| Crystal | Functional | Remark | ΦBn [eV] |
|---|---|---|---|
| VSb₂/4H-SiC (0001) stack | ML-r2SCAN with HSE06 band edges | this method failed a lab check | 1.03 |
| LaPt₂/c-BN (001) stack | ML-r2SCAN with HSE06 band edges | this method failed a lab check | 3.95 |
| YPt₃/4H-SiC (000-1) stack | ML-r2SCAN with HSE06 band edges | this method failed a lab check | 1.17 |
| PtSn₂/Ge (110) stack | ML-r2SCAN with HSE06 band edges | this method failed a lab check | 0.67 |
| TaV₂/AlGaN₂ (0001) stack | ML-r2SCAN with HSE06 band edges | this method failed a lab check | 1.14 |
| YPd₃/H-terminated diamond (110) stack | ML-r2SCAN with HSE06 band edges | this method failed a lab check | 4.50 |
| RhGa/GaP (110) stack | ML-r2SCAN with HSE06 band edges | this method failed a lab check | 1.29 |
| ScB₁₂/Si (111) stack | ML-r2SCAN with HSE06 band edges | this method failed a lab check | 0.42 |